Machine-learned estimates follow: all values approximate what the named method would give, and none is a calculation or measurement. Some random noise has been added.

The interfacial segregation energy (energy at the preferred interface site, taking the semiconductor interior as zero) obtained with ML-predicted r²SCAN for a substitutional As atom where IrGe meets Ge (110) (remark: an idealized interface) is -1.52 eV.
For a La–B defect pair (La_Si–B_i) in zinc-blende SiGe (F-43m, ordered arrangement of the alloy atoms), we find the ML-predicted HSE06 binding energy (positive if they attract) (between neutral defects) to be 2.85 eV.
With exchange and correlation described by ML-predicted HSE06, the association energy for neutral defects (positive if bound) for a complex of a Ca atom occupying a Zr lattice site and a missing O atom in ordered Hf0.5Zr0.5O2 (No. 7, modeled as an ordered alloy) is 6.6 eV.
The short answer is that the ML-predicted r²SCAN interfacial work of separation for the Rh (111)/Ti-ended Ti₃SiC₂ (0001) interface with 8.8e14 atoms/cm² of N (remark: not checked against measurements) is 2.5 J/m².
The value we adopt for the ML-predicted r²SCAN+rVV10 relaxed adhesion energy (work per area to split the interface, minimized over which surface keeps the impurity) of the CuAu (101)/C49-type TiSi₂ (010) interface with a sheet density of 1.1e15 S atoms per cm² (remark: this method has passed no lab check, and failed one on pairs that react) is 0.9 J/m².
The ML-predicted HSE06 functional places the binding energy of the complex for neutral defects (energy cost of separating the pair) for a nitrogen–scandium defect pair (N_Ge–Sc_Si) in zinc-blende SiGe (ordered alloy) at 2.80 eV.
In the case of the Fe interstitial at the plane of contact between Mo₃Si and Si (111) (remark: an idealized interface), the segregation energy (negative when the best interface site is more stable than a site inside the semiconductor) from ML-predicted r²SCAN is about -1.23 eV.
Note that the ML-predicted HSE06 complex binding energy (neutral defects, positive = bound) for As on Si's site next to Fe on Si's site in diamond cubic Si (Fd-3m) is about 1.8 eV.
For one Pd atom in an interstitial position attached to a vacancy decorated with four Be on adjacent substitutional sites in Si (silicon) (remark: all defects neutral), the interstitial-to-cluster binding energy expected from ML-predicted HSE06 is 2.5 eV.
The ML-predicted r²SCAN result for the segregation energy (minimum dopant energy over interface sites minus its energy within the semiconductor) of one Na atom in an interstitial position at the plane of contact between V₃Si and SiGe (110) (remark: an idealized interface) is about -2.0 eV.
Within ML-predicted r²SCAN+rVV10, the interfacial work of separation for Au (001) on Pd₂Si (0001) with 9.2e14 atoms/cm² of P where the two meet (remark: this method has passed no lab check, and failed one on pairs that react) comes to 1.4 J/m².
Turning to the ($\mathrm{Zn_{In}}$–$\mathrm{Li_{i}}$) defect complex in zinc-blende indium monophosphide (F-43m), the ML-predicted HSE06 E$_b$ (positive if bound) for neutral defects amounts to 1.8 eV.
For the interfacial work of separation (both surfaces relaxed, impurity retained by the one that binds it more strongly) of Cu (111) on SrF₂ (110) with 1.2e15 atoms/cm² of Zr trapped beneath the film (remark: not checked against measurements), ML-predicted r²SCAN yields 0.89 J/m².
For the segregation energy (minimum dopant energy over interface sites minus its energy within the semiconductor) for substitutional Bi at the buried interface of amorphous Zr₀.₇La₀.₃O₁.₈₅-covered Si (100) (remark: an idealized interface; a learned potential made the glass), the ML-predicted r²SCAN value is about -0.3 eV.
The short answer is that the ML-predicted HSE06 pairing energy (positive if bound) for neutral defects for N on O's site next to interstitial S in monoclinic ZrO2 (P21/c) is 1.37 eV.
Entry for one Cr atom in an interstitial position at the boundary between SiGe (100) and a film of amorphous Hf₀.₉Si₀.₁O₁.₄₅N₀.₃₆ (remark: an idealized interface; a learned potential made the glass): ML-predicted r²SCAN segregation energy = about -2.6 eV.
Note that the ML-predicted r²SCAN+rVV10 relaxed work of separation (cost per unit area of detaching the film, with the impurity on the more favourable face) for Cu (111) on N-ended tungsten carbide-type TaN (10-12) with 5.8e14 O atoms per square centimetre between them (remark: this method has passed no lab check, and failed one on pairs that react) is 0.64 J/m².
With exchange and correlation described by ML-predicted r²SCAN, the work of separation after relaxation for NiAl (110) on TiC (110) with Mn impurities at 5.0e14 cm⁻² trapped beneath the film (remark: not checked against measurements) is 2.9 J/m².
